Estimates for ideal, clean interfaces

When P6222 TaGe2(0001) on Fm-3m VN(100) is calculated with ML-r2SCAN+rVV10, the ideal work of separation (W_sep) is 1.98 J/m^2.
We ran ML-r2SCAN+rVV10 on a film of F-43m InP (111)B on P-421m BaS3 (100) and found that its ideal work of separation (W_sep) is 1.33 J/m^2.
When I41/a AgTcO4(112) on Fd-3m Lu2Ti2O7(100) is calculated with ML-r2SCAN+rVV10, the ideal work of separation (W_sep) is 0.8 J/m^2.
When a film of I4/mmm SrGa4 (112) on Fm-3m Rh2P (100) is calculated with ML-r2SCAN+rVV10, the ideal work of separation (W_sep) is 3.74 J/m^2.